Surrogate-model predictions

Task: estimate the surrogate HSE06 result for Te migration by the interstitial mechanism in SiO2 (P3221) (α-quartz, charge -2).
Answer: migration barrier 0.65 eV